Estimated by a model fitted to DFT

When the (La_Zr–Fe_Zr) defect complex in m-zirconium oxide is calculated with estimated HSE06 (remark: shallow levels aren't counted), the (3-/2-) triple acceptor level above the valence band is 3.61 eV.